Approximate values from a learned model for materials that may not exist (not first-principles results)

crystal; space group; case; functional; defect formation energy [eV]
Fe5Si3; P4/mmm; neutral iron vacancy (VFe), Fe-rich limit; ML-r²SCAN; 0.6
iron selenide; Fm-3m; neutral iron vacancy (VFe), Fe-rich limit; ML-r2SCAN+rVV10; -0.3